Machine-learning estimates, not calculations

formula  symmetry  system  functional  result
diamond cubic Si  Fd-3m  In on Si's site next to Pd on Si's site  estimated HSE06  binding energy of the complex (> 0 is attractive) for Fermi level at the valence band maximum 1.26 eV
wurtzite AlN  P63mc  In on Al's site next to Re on Al's site  ML-HSE06  binding energy of the complex (> 0 is attractive) for neutral pair from neutral constituents 0.09 eV
cubic In2O3  -  complex of a B-on-In substitution and a Mo-on-In substitution (B_In–Mo_In)  ML-estimated HSE06  binding energy of the complex (> 0 is attractive) for B_In× + Mo_In••• → (B_In–Mo_In)••• 0.62 eV
wurtzite ZnO  -  complex of a Ga-on-Zn substitution and a Ti-on-Zn substitution (Ga_Zn–Ti_Zn)  estimated HSE06  binding energy of the complex (> 0 is attractive) for Fermi level at the valence band maximum -0.91 eV
theta-Al2O3  -  complex of a Na-on-Al substitution and a Sb-on-Al substitution (Na_Al–Sb_Al)  ML-estimated HSE06  binding energy of the complex (> 0 is attractive) for Na_Al′′ + Sb_Al× → (Na_Al–Sb_Al)′′ 0.29 eV
β-Si3N4  -  complex of a Si antisite on the N site and a Sn-on-Si substitution (Si_N–Sn_Si)  ML-estimated HSE06  binding energy of the complex (> 0 is attractive) for Si_N•• + Sn_Si× → (Si_N–Sn_Si)•• 2 eV
fluorite CaF2  -  complex of a Sb-on-Ca substitution and a Sn-on-Ca substitution (Sb_Ca–Sn_Ca)  ML-HSE06  binding energy of the complex (> 0 is attractive) for Sb_Ca• + Sn_Ca× → (Sb_Ca–Sn_Ca)• 0.32 eV
zinc blende CdTe  -  complex of a N-on-Te substitution and a C interstitial defect (N_Te–C_i)  estimated HSE06  binding energy of the complex (> 0 is attractive) for Fermi level in the middle of the gap 1.49 eV
monoclinic ZrHfO4  #7  complex of a P-on-O substitution and a Te-on-O substitution (P_O–Te_O), ordered alloy  surrogate HSE06  binding energy of the complex (> 0 is attractive) for Fermi level in the middle of the gap 1.02 eV
zinc blende SiGe  -  complex of a vacancy on the Si sublattice and a Be interstitial defect (V_Si–Be_i), ordered alloy  ML-HSE06  binding energy of the complex (> 0 is attractive) for Fermi level at the conduction band minimum 1.97 eV
monoclinic HfO2  P21/c  C on O's site next to Cu on Hf's site  ML-estimated HSE06  binding energy of the complex (> 0 is attractive) for Fermi level at the host's own trapped hole's level 2.02 eV
monoclinic ZrO2  #14  complex of a Nb-on-Zr substitution and a Zn-on-Zr substitution (Nb_Zr–Zn_Zr)  ML-predicted HSE06  binding energy of the complex (> 0 is attractive) for neutral pair from neutral constituents 3.05 eV
2H-MoS2  -  complex of a Mg-on-Mo substitution and a Nb-on-Mo substitution (Mg_Mo–Nb_Mo)  ML-estimated HSE06  binding energy of the complex (> 0 is attractive) for Mg_Mo× + Nb_Mo′ → (Mg_Mo–Nb_Mo)′ 0.22 eV
diamond-cubic Ge  Fd-3m  Ga on Ge's site next to Zn on Ge's site  ML-estimated HSE06  binding energy of the complex (> 0 is attractive) for Ga_Ge′ + Zn_Ge′′ + 2 h⁺ → (Ga_Ge–Zn_Ge)′ -0.11 eV
C  Fd-3m  N on C's site next to interstitial O  ML-estimated HSE06  binding energy of the complex (> 0 is attractive) for Fermi level at the valence band maximum 1.26 eV
alpha-quartz SiO2  P3221  vacancy of Si next to interstitial Cu  ML-predicted HSE06  binding energy of the complex (> 0 is attractive) for V_Si′′′ + Cu_i• → (V_Si–Cu_i)′′ 5.61 eV
hexagonal La2O3  #164  complex of a Be-on-La substitution and a Si-on-La substitution (Be_La–Si_La)  ML-estimated HSE06  binding energy of the complex (> 0 is attractive) for Be_La′ + Si_La• → (Be_La–Si_La)× 0.54 eV
rhombohedral AlLaO3  -  complex of a Ca-on-La substitution and a Sc-on-La substitution (Ca_La–Sc_La)  estimated HSE06  binding energy of the complex (> 0 is attractive) for Ca_La• + Sc_La• → (Ca_La–Sc_La)•• 0.28 eV
2H-WSe2  #194  complex of a Re-on-W substitution and a Re-on-W substitution (Re_W–Re_W)  estimated HSE06  binding energy of the complex (> 0 is attractive) for Re_W• + Re_W• → (Re_W–Re_W)•• -0.48 eV
monoclinic Ga2O3  -  complex of a Li interstitial defect and an O self-interstitial (Li_i–O_i)  ML-HSE06  binding energy of the complex (> 0 is attractive) for Fermi level at the conduction band minimum 1.68 eV
wurtzite GaN  P63mc  Sn on Ga's site next to Te on N's site  ML-predicted HSE06  binding energy of the complex (> 0 is attractive) for neutral pair from neutral constituents -0.72 eV
tungstenite (WS2)  #194  complex of a Nb-on-W substitution and a P-on-S substitution (Nb_W–P_S)  surrogate HSE06  binding energy of the complex (> 0 is attractive) for Fermi level in the middle of the gap -0.72 eV
zinc blende ZnSe  -  complex of a Na-on-Zn substitution and an Y-on-Zn substitution (Na_Zn–Y_Zn)  ML-predicted HSE06  binding energy of the complex (> 0 is attractive) for neutral pair from neutral constituents 2.77 eV
InGaZnO4  P2/m  Fe on Zn's site next to Re on Zn's site, an ordered alloy  surrogate HSE06  binding energy of the complex (> 0 is attractive) for Fe_Zn× + Re_Zn•• → (Fe_Zn–Re_Zn)•• 0.22 eV
zinc blende GaAs  #216  complex of a Co interstitial defect and a N interstitial defect (Co_i–N_i)  estimated HSE06  binding energy of the complex (> 0 is attractive) for Co_i• + N_i′ → (Co_i–N_i)× 0.96 eV
cubic MgO  #225  complex of a C-on-O substitution and an In-on-Mg substitution (C_O–In_Mg)  ML-estimated HSE06  binding energy of the complex (> 0 is attractive) for C_O′′ + In_Mg• → (C_O–In_Mg)′ 1.91 eV
4H-SiC  P63mc  Be on Si's site next to Zn on C's site  surrogate HSE06  binding energy of the complex (> 0 is attractive) for Be_Si′′ + Zn_C× → (Be_Si–Zn_C)′′ 1.4 eV
cassiterite (SnO2)  -  complex of a F-on-O substitution and a N interstitial defect (F_O–N_i)  ML-predicted HSE06  binding energy of the complex (> 0 is attractive) for F_O• + N_i• → (F_O–N_i)•• -0.24 eV
alpha-beryllium oxide  -  complex formed by Ag replacing Be and a vacancy on the Be sublattice  surrogate HSE06  binding energy of the complex (> 0 is attractive) for neutral pair from neutral constituents 1.7 eV
h-BN  P63/mmc  F on N's site next to interstitial Cr  ML-estimated HSE06  binding energy of the complex (> 0 is attractive) for F_N× + Cr_i′ → (F_N–Cr_i)′ 3.68 eV
tetragonal HfSiO4  #141  complex of an As-on-Hf substitution and a P-on-O substitution (As_Hf–P_O)  surrogate HSE06  binding energy of the complex (> 0 is attractive) for As_Hf′′′ + P_O′ → (As_Hf–P_O)′′′′ 0.04 eV
cubic GaP  -  complex of a La-on-Ga substitution and a Si-on-Ga substitution (La_Ga–Si_Ga)  surrogate HSE06  binding energy of the complex (> 0 is attractive) for Fermi level at the valence band maximum 0.16 eV